Estimates, from a fitted model

Columns: ML-estimated band-gap energy [electron volts]; ML-estimated volume per atom [Å³]; ML-estimated Hill shear modulus [GPa]; ML-estimated incompressibility [gigapascals]
KBaB₄.₅Ca₀.₅O₉ = 5.1 12.79 22.9 39.2
K3V2AsSe11 = 1.3 27.4 8.9 18.3
rhombohedral NaIn₀.₇₄Fe₀.₂₆O₂ (space group #166) = 2.6 11.96 56 114
Lu0.42Pr0.58VO4 = 3.4 13.94 46.9 121
CaHf2H2O6 = 5.4 10.98 66 115
Ag17 Ca6 S22 Y5 = 1.9 21.3 24.7 63
Cu₀.₉Sr₀.₁MnO₃ = 0.65 9.37 98 200
Ba2As1.4Sb0.6S5 (space group P21) = 1.9 27.4 16.4 29.5
ErV2FeO8 = 2.0 12.97 45.7 108
As4 K2 Mn3 O15 = 2.3 14.04 27.3 47.8
Cd1 Ga1 Sb1 Te1 = 1.0 30.8 22.3 49.5
Si1 Sn2 Te3 = 0.54 30.5 14.2 31.3
Pb₀.₈₃Ag₀.₁₇Se = 0.41 27.4 20.4 49.3
Er₀.₇Ga₀.₃P = 1.1 21.2 49.3 85
Sc₅TlSe₇.₈S₀.₂ = 1.2 24.3 30.7 57
Ca1 Pr2 Se4 = 2.0 25.8 29.6 62
Li₂Eu₁.₂K₀.₈Nb₃O₁₀ = 2.5 12.37 66 115
Cs₂CuCl₁.₂Br₂.₈ = 1.8 34.9 5.5 14.4
Ba1 Gd2 S4 = 2.9 25.5 32.3 63
Al0.2FeLa0.8O3 = 2.3 12.09 68 165
NaGd2CuTe4 = 1.1 29.5 19.2 37.7
Cr3 Li2 Na1 Se6 = 1.0 19.08 31.3 53
InSb₀.₉₉N₀.₀₁ = 0.13 33.9 21.9 47.5
Bi9 K1 O17 Pd3 = 1.4 16.07 25.9 56
rhombohedral Cl2 Cu2 K1 La1 S3 (space group #155) = 2.3 22.7 19.6 40.5
Sb0.0768La0.8832FeO3 = 2.2 12.23 73 166
Ba2Cu2HfS4.5Rh0.5 = 1.3 21.7 35.1 66
Cs₃Bi₂I₀.₄Br₈.₆ = 2.5 39.1 7.1 12.7
CuIn0.66Ga0.34Se2 = 1.2 23.4 24.3 60
O1 Sb1 Sn1 = 0.52 22.1 23.1 33.5
Li₀.₅GePb₁.₇₅S₃.₉₆Se₀.₀₄ = 2.0 24.0 16.8 34.6
Ba1 F3 Na1 = 10.1 15.58 30.8 55